Estimates, from a fitted model

For each compound: ML-estimated bulk modulus [GPa]; ML-estimated heat conductivity [W/(m K)]; ML-estimated energy of formation [eV/atom]
Ba₀.₃Sr₀.₇Nb₂O₆, 116 1.9 -3.06
SiMo2, 245 20 -0.37
Ca(BN₃)₄, 44.3 5.3 -0.28
Tl₂Mo₃C, 142 14 0.12
Ca₂SiB₁.₈₄Bi₀.₁₆O₇, 136 4.3 -3.12
Tl₃GeS₃, 20.8 0.46 -0.43
Tb₃Sc₄Sn₄, 69 4.9 -0.79
Ga₃CoSe, 79 12 -0.39